Machine-learning estimates, not calculations

With estimated HSE06, we obtain for a nearest-neighbor pair of a Na_i interstitial and Si at a Hf site in monoclinic HfO2 (remark: shallow levels aren't counted) a transition level below conduction band (0/-1) of 0.98 eV.